ML-HSE06 hybrid DFT gives K6Rb5Cd4Pb8Au (P3, trigonal) a predicted energy band gap of 0.40 eV. ML-HSEsol gives Sr4Ga6Ge3N2O16 (P2_1, monoclinic) a predicted energy band gap of 4.36 eV. ML-HSE06 hybrid DFT predicts that hafnium tantalum rhenium oxide (Hf4Ta4Re2O25) (Cmc2_1, orthorhombic) has a predicted energy band gap of 3.57 eV. ML-DD-RSH-CAM gives HfGe7O16 (P2, monoclinic) a predicted energy band gap of 7.86 eV. ML-HSE06 hybrid DFT gives Mn2FeSeO6 (Pm, monoclinic) a predicted energy band gap of 2.75 eV. ML-HSE06 hybrid DFT predicts that C8H8EuNO9 (P-1) has a predicted energy band gap of 2.69 eV. ML-HSE06 hybrid DFT gives ordered KBr0.2Cl0.8 (C2/m, monoclinic) a predicted energy band gap of 6.07 eV. ML-HSE06 hybrid DFT gives In3Sn6Te18Ir2S3 (Pm, monoclinic) a predicted energy band gap of 0.00 eV. ML-HSE06 hybrid DFT gives In11Ga12Ge2P23 (Pm) a predicted energy band gap of 0.74 eV. ML-HSE06 hybrid DFT gives ZnCr2ZrSe6 (P422) a predicted energy band gap of 0.98 eV. ML-HSE06 hybrid DFT predicts that TlCe(CO3)2 (C2/c, monoclinic) has a predicted energy band gap of 4.39 eV. ML-HSE06 hybrid DFT gives BiLaO3 (R3m) a predicted energy band gap of 4.10 eV. ML-HSE06 hybrid DFT predicts that Ce(IO3)2F2 (Pna2_1, orthorhombic) has a predicted energy band gap of 3.17 eV. ML-HSE06 hybrid DFT predicts that rubidium actinium chloride (RbAc2Cl7) (P-1, triclinic) has a predicted energy band gap of 6.32 eV. ML-DD-r2SCANH with spin-orbit coupling gives Ba2As2Se5 (P2_1, monoclinic) a predicted energy band gap of 1.85 eV. ML-HSE06 hybrid DFT predicts that Li4SrGd2Al2N6 (C2/m, monoclinic) has a predicted energy band gap of 2.98 eV.